Approximate values from a learned model for real and hypothetical materials.

Calculations on Sm replacing K in TlKO2 (space group R-3m) with ML-r2SCAN with HSE06 band edges (remark: further charges may be stable; 4f levels left out) yield a transition level above valence band (+1/0) of 2.07 eV.
With ML-r2SCAN+rVV10, we obtain for ZnLa5Sb2 (space group Pm-3m) a bulk modulus of 52 GPa.
With ML-r2SCAN+rVV10 with HSE06 band edges, we obtain for a Pb(001) coating on NaCl(001) an electron barrier of 2.87 eV.
With ML-GGA-PBEsol, we obtain for a (110)-oriented surface of ZnTi6As (space group Pm-3) a surface energy of 2.11 J/m².